Estimated by a model fitted to DFT

Carbon replacing a hafnium atom next to a hydrogen atom at an interstitial site in baddeleyite-type HfO2 was studied in surrogate HSE06, where its binding energy (positive if they attract) (C_Hf(0) + H_i(+1) → C_Hf–H_i(+1)) equals 1.38 eV.